Approximate values from a learned model for known or invented materials

amorphous Si₀.₅₅Zn₀.₄₅O₀.₈₉₁N₀.₄₃₉
functional: ML-r2SCAN
remark: a learned potential made the glass
static dielectric constant: 9

Ba5Sb2O2 (P4/mmm), (102) surface
functional: ML-r2SCAN+rVV10
ionization potential: 2.0 eV

ZrCu₅ deposited on O-terminated diamond(111)
functional: ML-r2SCAN with HSE06 band edges
remark: this method failed a lab check
electron barrier: 4.2 eV

La4Mg3NiSbP3 (P21)
functional: ML-r2SCAN+rVV10
remark: without LO-TO splitting
highest zone-center phonon frequency: 310 cm⁻¹

orthorhombic Ga₃PSe₃ (Cmc2₁, #36)
functional: ML-HSE06
estimated band gap: 1.7 eV

Cs2SnMgCl6 (Fm-3m)
functional: ML-r2SCAN
electronic permittivity by r2SCAN: 3.3

SnS₂ monolayer contacted by Al(111)
functional: ML-r2SCAN+rVV10 with HSE06 band edges
remark: this method failed a lab check
electron barrier: 0.9 eV

bilayer MnAsSe3
functional: ML-r2SCAN+rVV10
remark: this method failed a lab check
work of separation: 0.29 J/m²

triclinic GaMg₃BaKF₁₂ (P1̄, #2)
functional: ML-r2SCAN
remark: without LO-TO splitting
highest zone-center phonon frequency: 584 cm⁻¹

In₀.₃₇₅Al₀.₆₂₅P/Si₀.₄₀₆₂₅Ge₀.₅₃₁₂₅Sn₀.₀₆₂₅, pseudomorphic on GaAs(110)
functional: ML-HSE06 + SOC
remark: this method failed a lab check
hole barrier from the first layer into the second: -1.2 eV

4H-SiC–Nb₀.₈P₀.₂Se₂.₅ interface
functional: ML-r2SCAN with hybrid band edges
remark: a learned potential made the glass; this method failed a lab check
electron barrier: 0.5 eV

orthorhombic InPdCd₃ (Cmcm, #63), cadmium vacancy diffusion, path: the easiest
functional: ML-r2SCAN on a learned potential's paths
migration barrier: 0.4 eV

crystalline OsC on a ZrO₂ substrate
functional: ML-r2SCAN
remark: a learned potential made the glass; this method failed a lab check
effective work function: 4.5 eV

amorphous 95.3SiO₂·4.7Na₂O
functional: ML-r2SCAN+rVV10
remark: a learned potential made the glass
formation energy: -2.9 eV/atom

trigonal Ta₂FeS₆ (P3̄1m, #162), (0001) face
functional: ML-r2SCAN
surface energy: 0.1 J/m²

cubic Al₄YMg (F4̄3m, #216), (111) face
functional: an ML model of the study of adsorption in HSE06+D4 (starting from r2SCAN's structures)
adsorption energy of CO by HSE06+D4: -1.3 eV

rhombohedral Au₇PdSnTa₂ (R3m, #160)
functional: ML-r2SCAN
estimated band gap: 0.0 eV

tetragonal Zn₄ZrY₃ (P4/mmm, #123)
functional: ML-r2SCAN
plasma frequency: 3.2 eV

amorphous 49.7TiO₂·13Nb₂O₅·21.5HfO₂·15.8ZrO₂
functional: ML-r2SCAN with HSE06's shift
remark: a learned potential made the glass; this method failed a lab check
estimated Tauc gap: 4.2 eV

monoclinic Ag₄La₃AsS₈O₃₂ (C2/m, #12), (101̄) face
functional: ML-r2SCAN
surface energy: 0.3 J/m²

Sr5TeSe4 (I4/m)
functional: ML-r2SCAN+rVV10
hole mass: 0.8 m_e

monoclinic Sn₂In₂O₇ (C2/m, #12)
functional: ML-r2SCAN
shear modulus: 40 GPa

amorphous Si68Ca32 oxynitride with 8% N
functional: ML-r2SCAN
remark: a learned potential made the glass
static dielectric constant: 7.3

monoclinic Ca₃H₃₄Pb₃C₂₅O₁₂ (C2/c, #15), calcium vacancy diffusion, ion charge: 2, path: the easiest
functional: ML-r2SCAN on a learned potential's paths
migration barrier: 1.7 eV